Crystal	Symmetry	Theory	m_h [m_0]
K₂CdSiTe₂Se₂	P1̄, #2	ML-r²SCAN	1.1